an ML model of a dielectric-dependent hybrid+SOC predicts that the AgNbO3/Ba0.5Pb0.5Hf0.25Sn0.75O3 interface on BaHf0.25Ti0.75O3(001) (remark: this method failed a lab check) has an electron barrier from the first layer into the second of 1.43 eV.
an ML model of a dielectric-dependent hybrid+SOC predicts that the BiLuO3/Ba0.5Sr0.5Hf0.25Ti0.75O3 interface on PrScO3(001) (remark: this method failed a lab check) has an electron barrier from the first layer into the second of -1.06 eV.
an ML model of a dielectric-dependent hybrid+SOC predicts that the La0.5Y0.5ScO3/SrZr0.5Sn0.5O3 interface on NdScO3(001) (remark: this method failed a lab check) has an electron barrier from the first layer into the second of -0.13 eV.
an ML model of a dielectric-dependent hybrid+SOC gives the β-Al0.5Ga1.5O3/β-Al0.75In0.5Ga0.75O3 interface on β-Al1.25In0.25Ga0.5O3(001) (remark: this method failed a lab check) an electron barrier from the first layer into the second of -0.39 eV.
an ML model of a dielectric-dependent hybrid+SOC predicts that β-Al1.25Ga0.75O3/β-Al1.5In0.5O3 on β-Ga2O3(001) (remark: this method failed a lab check) has an electron barrier from the first layer into the second of -0.28 eV.
an ML model of a dielectric-dependent hybrid+SOC predicts that β-Al1.5In0.25Ga0.25O3/β-AlGaO3 on β-Al0.25In0.25Ga1.5O3(010) (remark: this method failed a lab check) has an electron barrier from the first layer into the second of 0.09 eV.
an ML model of a dielectric-dependent hybrid+SOC gives the LaScO3/SrHfO3 interface on K0.5Ag0.5NbO3(001) (remark: this method failed a lab check) an electron barrier from the first layer into the second of -0.40 eV.
an ML model of a dielectric-dependent hybrid+SOC gives the K0.5Na0.5Ta0.25Nb0.75O3/SrSn0.75Ti0.25O3 interface on KTaO3(001) (remark: this method failed a lab check) an electron barrier from the first layer into the second of 1.76 eV.
an ML model of a dielectric-dependent hybrid+SOC predicts that Ba0.5Pb0.5Sn0.5Ti0.5O3/Ba0.5Pb0.5HfO3 on PbGeO3(001) (remark: this method failed a lab check) has an electron barrier from the first layer into the second of 0.07 eV.
an ML model of a dielectric-dependent hybrid+SOC predicts that Sr0.5Ca0.5ZrO3/CaHf0.25Ti0.75O3 on K0.5Ag0.5NbO3(001) (remark: this method failed a lab check) has an electron barrier from the first layer into the second of -1.60 eV.
an ML model of a dielectric-dependent hybrid+SOC predicts that the CaHf0.25Ti0.75O3/KNbO3 interface on Sr0.5Pb0.5Zr0.5Hf0.5O3(001) (remark: this method failed a lab check) has an electron barrier from the first layer into the second of -0.82 eV.
an ML model of a dielectric-dependent hybrid+SOC predicts that the SrGeO3/KTa0.5Sb0.5O3 interface on SrTiO3(001) (remark: this method failed a lab check) has an electron barrier from the first layer into the second of 2.64 eV.
an ML model of a dielectric-dependent hybrid+SOC predicts that the PbTiO3/KTa0.75Sb0.25O3 interface on BaTiO3(001) (remark: this method failed a lab check) has an electron barrier from the first layer into the second of 0.32 eV.
an ML model of a dielectric-dependent hybrid+SOC predicts that the β-In0.5Ga1.5O3/β-Ga2O3 interface on β-Ga2O3(010) (remark: this method failed a lab check) has an electron barrier from the first layer into the second of 0.50 eV.
an ML model of a dielectric-dependent hybrid+SOC predicts that β-Al1.25In0.5Ga0.25O3/β-AlIn0.25Ga0.75O3 on β-AlGaO3(010) (remark: this method failed a lab check) has an electron barrier from the first layer into the second of 0.29 eV.
an ML model of a dielectric-dependent hybrid+SOC gives the BaGeO3/NaSbO3 interface on BiAl0.25Sc0.75O3(001) (remark: this method failed a lab check) an electron barrier from the first layer into the second of 0.53 eV.